Rough figures, taken from calculations and perturbed at random

Within approximate HSE06 hybrid DFT, the N–F complex (N_{O}–F_{O}) in bixbyite indium oxide (remark: F_O–N_O(+5) may not be converged) is found to have a (+4/+5) CTL above the VBM of 0.76 eV. B on Si's site next to F on O's site in HfSiO4 (I41/amd) was studied in approximate HSE06 hybrid DFT, where its (0/+1) CTL above the VBM equals 0.5 eV.